Estimates for ideal, clean interfaces

* platinum (110) [Fm3̄m] deposited on silica (011̄1) [P3₂21]: ML-predicted r2SCAN+rVV10 (remark: this method failed a lab check: work of separation) work of separation (WoS) 1.41 J m-2
* nickel disilicide (111) [Fm3̄m] deposited on tungsten (100) [Im3̄m]: ML-predicted r2SCAN+rVV10 work of separation (WoS) 4.85 J m-2
* tantalum disulfide (0001) [P6₃/mmc] deposited on Ca₃SiO (110) [Pnma]: ML-predicted r2SCAN+rVV10 (remark: this method failed a lab check: work of separation) work of separation (WoS) 1.73 J m-2
* Pnma Ir2Si(001) on R-3 CaPtF6(01-12): ML-predicted r2SCAN+rVV10 (remark: this method failed a lab check: work of separation) work of separation (WoS) 0.87 J m-2
* SrGa₄ (103) [I4/mmm] deposited on titanium aluminide (110) [P4/mmm]: ML-predicted r2SCAN+rVV10 work of separation (WoS) 2.05 J m-2
* Co₂MnGa (100) [Fm3̄m] deposited on rubidium auride (100) [Pm3̄m]: ML-predicted r2SCAN+rVV10 (remark: this method failed a lab check: work of separation) work of separation (WoS) 1.69 J m-2
* calcium (111) [Fm3̄m] deposited on Nb₂AlC (0001) [P6₃/mmc]: ML-predicted r2SCAN+rVV10 work of separation (WoS) 2.15 J m-2
* dicobalt silicide (100) [Pnma] deposited on Pd₇Se₄ (010) [P2₁2₁2]: ML-predicted r2SCAN+rVV10 work of separation (WoS) 3.39 J m-2
* yttrium diboride (101̄1) [P6/mmm] deposited on lanthanum niobate (110) [C2/c]: ML-predicted r2SCAN+rVV10 (remark: this method failed a lab check: work of separation) work of separation (WoS) 1.63 J m-2
* Zr₅Si₃ (101̄0) [P6₃/mcm] deposited on LaPt₂ (110) [Fd3̄m]: ML-predicted r2SCAN+rVV10 work of separation (WoS) 3.99 J m-2
* K(110) on ZnO(10−10) (wurtzite structure): ML-predicted r2SCAN+rVV10 (remark: this method failed a lab check: a work of adhesion's change between two substrates) interfacial cleavage energy 0.78 J m-2
* tantalum disilicide (101̄1) [P6₄22] deposited on ThNi₂ (101̄1) [P6/mmm]: ML-predicted r2SCAN+rVV10 work of separation (WoS) 3.45 J m-2